Learned estimates of DFT results for materials that may not exist.

an ML model of a dielectric-dependent hybrid + spin-orbit coupling gives Y0.5Bi0.5Al0.5Lu0.5O3/PbZrO3 on a (001) GdScO3 substrate (remark: this method failed a lab check) a ΔE_v (first layer relative to the second layer) of 0.15 eV.
an ML model of a dielectric-dependent hybrid + spin-orbit coupling predicts that KNbO3/AgTaO3 on a (001) BaSn0.75Ge0.25O3 substrate (remark: this method failed a lab check) has a ΔE_v (first layer relative to the second layer) of -0.26 eV.
an ML model of a dielectric-dependent hybrid + spin-orbit coupling gives β-Ga1.5Al0.5O3/β-In0.25Al0.75GaO3 on a (001) β-In0.5Ga1.5O3 substrate (remark: this method failed a lab check) a ΔE_v (first layer relative to the second layer) of 0.10 eV.
an ML model of a dielectric-dependent hybrid + spin-orbit coupling predicts that PbSn0.25Zr0.75O3/LaY0.25Al0.75O3 on a (001) BiAlO3 substrate (remark: this method failed a lab check) has a ΔE_v (first layer relative to the second layer) of 0.89 eV.
an ML model of a dielectric-dependent hybrid + spin-orbit coupling predicts that SrTiO3/Pb0.5Ba0.5SnO3 on a (001) PbHfO3 substrate (remark: this method failed a lab check) has a ΔE_v (first layer relative to the second layer) of 0.48 eV.
an ML model of a dielectric-dependent hybrid + spin-orbit coupling gives AgTaO3/CaSn0.75Hf0.25O3 on a (001) AgNbO3 substrate (remark: this method failed a lab check) a ΔE_v (first layer relative to the second layer) of 1.25 eV.
an ML model of a dielectric-dependent hybrid + spin-orbit coupling gives NaSbO3/SrHfO3 on a (001) Ba0.5Ca0.5TiO3 substrate (remark: this method failed a lab check) a ΔE_v (first layer relative to the second layer) of -0.46 eV.
an ML model of a dielectric-dependent hybrid + spin-orbit coupling predicts that KNbO3/LaAl0.75Lu0.25O3 on Ba0.5Sr0.5TiO3(001) (remark: this method failed a lab check) has a ΔE_v (first layer relative to the second layer) of -0.23 eV.
an ML model of a dielectric-dependent hybrid + spin-orbit coupling gives LaGa0.75Sc0.25O3/Ba0.5Pb0.5TiO3 on PrScO3(001) (remark: this method failed a lab check) a ΔE_v (first layer relative to the second layer) of -0.83 eV.
an ML model of a dielectric-dependent hybrid + spin-orbit coupling predicts that YInO3/LaGaO3 on a (001) SrTiO3 substrate (remark: this method failed a lab check) has a ΔE_v (first layer relative to the second layer) of 0.32 eV.
an ML model of a dielectric-dependent hybrid + spin-orbit coupling gives PbTiO3/LaY0.5Ga0.5O3 on a (001) SrTiO3 substrate (remark: this method failed a lab check) a ΔE_v (first layer relative to the second layer) of 1.27 eV.
an ML model of a dielectric-dependent hybrid + spin-orbit coupling gives PbTi0.75Hf0.25O3/CaSnO3 on a (001) KTa0.5Nb0.5O3 substrate (remark: this method failed a lab check) a ΔE_v (first layer relative to the second layer) of 1.78 eV.
an ML model of a dielectric-dependent hybrid + spin-orbit coupling predicts that NaTaO3/K0.5Ag0.5Ta0.75Sb0.25O3 on a (001) AgNbO3 substrate (remark: this method failed a lab check) has a ΔE_v (first layer relative to the second layer) of -0.26 eV.
an ML model of a dielectric-dependent hybrid + spin-orbit coupling predicts that SrZr0.75Hf0.25O3/SrZrO3 on NdScO3(001) (remark: this method failed a lab check) has a ΔE_v (first layer relative to the second layer) of 0.01 eV.
an ML model of a dielectric-dependent hybrid + spin-orbit coupling gives BaTiO3/Y0.5La0.5LuO3 on a (001) Ba0.5Sr0.5ZrO3 substrate (remark: this method failed a lab check) a ΔE_v (first layer relative to the second layer) of 0.11 eV.
an ML model of a dielectric-dependent hybrid + spin-orbit coupling predicts that β-In0.5Ga1.5O3/β-Al0.75Ga1.25O3 on β-Al0.5In0.25Ga1.25O3(−201) (remark: this method failed a lab check) has a ΔE_v (first layer relative to the second layer) of 0.36 eV.